# ML estimates (not simulated directly)

Within ML-r2SCAN with HSE06 band edges, Be on B's site in B5C3N (P63/mmc) (remark: further charges may be stable) is found to have a (+/0) CTL above the VBM of 0.05 eV. Within ML-HSE06, a F-on-Se substitution in monoclinic Sb2O2Se (C2/c, monoclinic) (remark: further charges may be stable) is found to have a (+/0) CTL above the VBM of 1.70 eV. Within ML-DD-RSH-CAM, S on the Zn site in orthorhombic ordered CaZn3.5Hg0.5S5 (Pna21, orthorhombic) (remark: further charges may be stable) is found to have a (+/0) CTL above the VBM of 1.18 eV. Within ML-HSE06, a F-on-O substitution in tetragonal TiBa2Si2O8 (P4bm, tetragonal) (remark: further charges may be stable) is found to have a (+/0) CTL above the VBM of 4.31 eV. Within ML-HSE06, interstitial Al in cubic BAl3As4 (P-43m, cubic) (remark: further charges may be stable) is found to have a (+/0) CTL above the VBM of 1.52 eV. A F-on-Se substitution in orthorhombic PtNa2Se2 (Cmc21, orthorhombic) was studied in ML-r2SCAN with HSE06 band edges (remark: further charges may be stable), where its (+/0) CTL above the VBM equals 0.75 eV. Within ML-r2SCAN with HSE06 band edges, a Cl-on-O substitution in monoclinic CuLiCO3 (P21/c, monoclinic) (remark: further charges may be stable) is found to have a (+/0) CTL above the VBM of 0.78 eV. Within ML-DD-RSH-CAM, Sb on Ge's site in Tl2Ba2GeSe5 (I4/m) (remark: further charges may be stable) is found to have a (+/0) CTL above the VBM of 0.98 eV. Within ML-r2SCAN with HSE06 band edges, interstitial Ra in rhombohedral SrRaHf2O6 (R-3, rhombohedral) (remark: further charges may be stable) is found to have a (+/0) CTL above the VBM of 5.06 eV. Co on Sn's site in MnIn2SnP4 (I-42m) was studied in ML-r2SCAN with HSE06 band edges (remark: further charges may be stable), where its (+/0) CTL above the VBM equals 0.26 eV. Within ML-r2SCAN with HSE06 band edges, F on O's site in Rb2Tl2V2O7 (P-3m1) (remark: further charges may be stable) is found to have a (+/0) CTL above the VBM of 2.64 eV. An Y-on-Ba substitution in trigonal ZnBa3Sb2O9 (P-3m1, trigonal) was studied in ML-DD-RSH-CAM (remark: further charges may be stable), where its (+/0) CTL above the VBM equals 3.29 eV. Within ML-HSE06, Br on O's site in Ta2O5 (Cm) (remark: further charges may be stable) is found to have a (+/0) CTL above the VBM of 4.14 eV. Within ML-r2SCAN with HSE06 band edges, Ga on the Cd site in tetragonal cadmium gallium oxide (P4122, tetragonal) (remark: further charges may be stable) is found to have a (+/0) CTL above the VBM of 3.06 eV. F on O's site in Sr4As2O (I4/mmm) was studied in ML-DD-RSH-CAM (remark: further charges may be stable), where its (+/0) CTL above the VBM equals 2.14 eV. O vacancy in Ca2Be(SeO4)F4 (I-4m2) was studied in ML-r2SCAN with HSE06 band edges (remark: further charges may be stable), where its (+/0) CTL above the VBM equals 1.68 eV. Al on the Fe site in orthorhombic AlFeCu2O4 (Pmn21, orthorhombic) was studied in ML-r2SCAN with HSE06 band edges (remark: further charges may be stable), where its (+/0) CTL above the VBM equals 0.38 eV. Within ML-DD-RSH-CAM, Sn on In's site in BaMg2Al3In3S12 (P21) (remark: further charges may be stable) is found to have a (+/0) CTL above the VBM of 2.84 eV. Within ML-r2SCAN with HSE06 band edges, a F-on-S substitution in monoclinic In2HgCu2S5 (Cm, monoclinic) (remark: further charges may be stable) is found to have a (+/0) CTL above the VBM of 0.71 eV. O vacancy in Rb2Li14Mn3O14 (Immm) was studied in ML-DD-RSH-CAM (remark: further charges may be stable), where its (+/0) CTL above the VBM equals 3.28 eV. A F-on-O substitution in rhombohedral octalithium plumbate (R-3, rhombohedral) was studied in ML-HSE06 (remark: further charges may be stable), where its (+/0) CTL above the VBM equals 3.32 eV. Within ML-HSE06, an O-on-As substitution in triclinic AlK3As2 (P-1, triclinic) (remark: further charges may be stable) is found to have a (+/0) CTL above the VBM of 1.07 eV. A missing Sb atom in rhombohedral ZnRb4Sb2 (R-3m, rhombohedral) was studied in ML-DD-RSH-CAM (remark: further charges may be stable), where its (+/0) CTL above the VBM equals 1.95 eV. Within ML-HSE06, interstitial Sr in monoclinic ZnSr2Se3 (Cc, monoclinic) (remark: further charges may be stable) is found to have a (+/0) CTL above the VBM of 2.74 eV. A Nb-on-Hf substitution in tetragonal ordered Hf0.75Zr0.25O2 (I-42m, tetragonal) was studied in ML-DD-RSH-CAM (remark: further charges may be stable), where its (+/0) CTL above the VBM equals 4.36 eV. Within ML-HSE06, interstitial Li in monoclinic divanadium pentoxide (C2/m, monoclinic) (remark: further charges may be stable) is found to have a (+/0) CTL above the VBM of 2.69 eV. Within ML-r2SCAN+rVV10 with HSE06 band edges, Sb on the In site in tetragonal ordered InAs0.5Sb0.5 (P-4m2, tetragonal) (remark: further charges may be stable) is found to have a (+/0) CTL above the VBM of 0.21 eV. Interstitial N in tetragonal ZrSrN2 (P4/nmm, tetragonal) was studied in ML-r2SCAN with HSE06 band edges (remark: further charges may be stable), where its (+/0) CTL above the VBM equals 1.02 eV. Within ML-HSE06, a Sc-on-Ca substitution in trigonal ZnCaTe2 (P3m1, trigonal) (remark: further charges may be stable) is found to have a (+/0) CTL above the VBM of 1.60 eV. A Cl-on-O substitution in trigonal BaGeTeO6 (P312, trigonal) was studied in ML-HSE06 (remark: further charges may be stable), where its (+/0) CTL above the VBM equals 3.94 eV. Interstitial O in AgFeO2 (P63/mmc) was studied in ML-r2SCAN with HSE06 band edges (remark: further charges may be stable), where its (+/0) CTL above the VBM equals 0.80 eV. Within ML-r2SCAN+rVV10 with HSE06 band edges, a Sm-on-Ag substitution in orthorhombic AgK2SbS4 (Pnn2, orthorhombic) (remark: further charges may be stable; 4f levels left out) is found to have a (+/0) CTL above the VBM of 1.02 eV.